formula, space group, theory, DOS-weighted average phonon frequency ωav [cm⁻¹]
ScNi4Ag, F-43m, ML-DFT (r2SCAN), 185
BaPdTeO6, P312, ML-DFT (r2SCAN), 370
Ba3RaSc4O10, C2/m, ML-DFT (r2SCAN), 285
Ba2EuBr6, C2, ML-r2SCAN+rVV10, 87